These calculated values have been blurred a little, so none is exact

{"formula": "HfO2", "case": "Ni(i), q = +2, monoclinic", "xc": "approximate r2SCAN", "remark": "At the highest saddle the closed shell isn't the lowest electronic state; If the spin changes on the way, to 2 unpaired electrons, the barrier in r2SCAN could be as low as 3.27 eV; If the spin changes on the way, to 2 unpaired electrons, the barrier in HSE06 could be as low as 3.10 eV", "rate-limiting migration barrier (within the (1 0 0) plane) [eV]": 4.26}